Estimates for ideal, clean interfaces

Formula  Functional  Remark  Interfacial work of separation [J m⁻²]
Pt(001) coating on S-terminated Ti₂SC(0001)  ML-estimated r2SCAN+rVV10  this method has passed no lab check, and failed one on pairs that react  2.31
P63/mmc Tm(10-10) on Fm-3m Co2FeAl(110)  ML-estimated r2SCAN+rVV10  -  3.42
orthorhombic TiSi(210) deposited on rhombohedral YOF(0001)  ML-estimated r2SCAN+rVV10  this method failed a lab check: work of separation  0.44
orthorhombic YGe₃(001) deposited on cubic K₂SnCl₆(111)  ML-estimated r2SCAN+rVV10  this method failed a lab check: work of separation  0.52
Fd-3m YIr2(100) on C2/m TaTe2(20-1)  ML-estimated r2SCAN+rVV10  -  1.62
cubic CoGa(110) deposited on cubic TiC(100)  ML-estimated r2SCAN+rVV10  -  2.31
P-3m1 Er2O2Se(0001) on I41/amd GdVO4(100)  ML-estimated r2SCAN+rVV10  -  1
Al(111) coating on Ta₂Si(112)  ML-estimated r2SCAN+rVV10  this method has passed no lab check, and failed one on pairs that react  3.01
orthorhombic WP₂(010) deposited on hexagonal Ti₃Al(10-10)  ML-estimated r2SCAN+rVV10  -  3.59
orthorhombic IrGe(101) deposited on monoclinic La₂Si₂O₇(001)  ML-estimated r2SCAN+rVV10  this method failed a lab check: work of separation  0.97
cubic AuZn(100) deposited on cubic HfRu(110)  ML-estimated r2SCAN+rVV10  -  3.44
cubic NbC(100) deposited on orthorhombic FeAl₃Si₂(100)  ML-estimated r2SCAN+rVV10  -  1.64
R-3c LaCuO3(11-20) on P-43m Cu3NbSe4(110)  ML-estimated r2SCAN+rVV10  this method failed a lab check: work of separation  0.95
Fm-3m LaSe(100) on Fm-3m Pd(100)  ML-estimated r2SCAN+rVV10  -  3.05
Mo(110) coating on C54-type TiSi₂(001)  ML-estimated r2SCAN+rVV10  this method has passed no lab check, and failed one on pairs that react  4.49
cubic RuAl(100) deposited on cubic YRh₂(100)  ML-estimated r2SCAN+rVV10  -  4.05
SiO₂(101) [P4₁2₁2] deposited on rhombohedral InF₃(01-12)  ML-estimated r2SCAN+rVV10  -  2.43
monoclinic Ti₈Se₃(001) deposited on rhombohedral PtCoO₂(01-12)  ML-estimated r2SCAN+rVV10  -  3.54
trigonal Te(10-10) deposited on rhombohedral RbDyS₂(10-14)  ML-estimated r2SCAN+rVV10  -  0.42
orthorhombic Cu₃Al(100) deposited on tetragonal MgGeP₂(101)  ML-estimated r2SCAN+rVV10  this method failed a lab check: work of separation  1.5
cubic Co(100) deposited on orthorhombic NaMgF₃(101)  ML-estimated r2SCAN+rVV10  this method failed a lab check: work of separation  0.5
cubic HfIr₃(100) deposited on hexagonal Nb₂GaC(0001)  ML-estimated r2SCAN+rVV10  -  6.77
orthorhombic AlTaO₄(001) deposited on rhombohedral NaRhO₂(0001)  ML-estimated r2SCAN+rVV10  -  0.97
Pm-3m YbPd(111) on P21/c MoO2(100)  ML-estimated r2SCAN+rVV10  -  1.77
cubic IrAs₃(110) deposited on monoclinic Ta₂O₅(111)  ML-estimated r2SCAN+rVV10  -  0.94
cubic Co₂MnAl(111) deposited on hexagonal InGaO₃(10-12)  ML-estimated r2SCAN+rVV10  this method failed a lab check: work of separation  2.7
Cmcm CaSO4(100) on P42/mnm ZnF2(110)  ML-estimated r2SCAN+rVV10  -  0.47
rhombohedral LaCuO₃(01-12) deposited on tetragonal Cu₂ZnSnS₄(001)  ML-estimated r2SCAN+rVV10  this method failed a lab check: work of separation  2.05
rhombohedral Zr₃O(0001) deposited on trigonal Ti₂O(0001)  ML-estimated r2SCAN+rVV10  -  4.22
P3121 IrGe4(0001) on Fd-3m SrPd2(111)  ML-estimated r2SCAN+rVV10  -  2.5
cubic YPo(100) deposited on hexagonal BN(0001)  ML-estimated r2SCAN+rVV10  this method failed a lab check: work of separation  0.37
cubic Rb₂O(111) deposited on trigonal CaCd₂Sb₂(01-11)  ML-estimated r2SCAN+rVV10  -  0.32